Estimates for ideal, clean interfaces

| compound | theory | work of interfacial separation [J m⁻²] |
|---|---|---|
| Pm-3m Sr3BiN(110) on Fm-3m KCl(100) | estimated r2SCAN+rVV10 | 0.37 |